These calculated values have been blurred a little, so none is exact

We ran approximate HSE06 hybrid DFT on Ca on Hf's site next to Ti on Hf's site in monoclinic HfO2 (P21/c) (remark: the host may rearrange around Ca_Hf–Ti_Hf(+1); the host may rearrange around Ca_Hf–Ti_Hf(0)) and found that its donor ionization energy (1+/0) is 5.3 eV.